Surrogate-model predictions

* bulk 2H-MoS2, 1NN complex of an extra H atom between lattice sites with an extra Mn atom between lattice sites: ML-estimated HSE06 (remark: shallow levels aren't counted) ε(+1/0) above the valence band maximum 1.09 eV
* zircon, ZrSiO4, Be on the Zr site paired with N replacing an O atom: ML-estimated HSE06 (remark: shallow levels aren't counted) location of ε(-2/-3) above the valence band edge 3.71 eV